# ML estimates for known or invented materials

According to ML-DFT-HSE06, Bi2 O4 Po1 S1 (P-1) has an estimated Eg (with SOC) of 1.82 eV. At the ML-DFT-r2SCAN level, MgTaPoO6 (P-31c) shows an estimated Eg (with SOC) of 0.00 eV. At the ML-DFT-HSE06 level, Ba2 Mg1 S7 Sn2 Zr1 (P31) shows an estimated Eg (with SOC) of 1.62 eV. According to ML-DFT-HSE06, Ag1 Ga1 S1 Se1 (I212121) has an estimated Eg (with SOC) of 1.85 eV.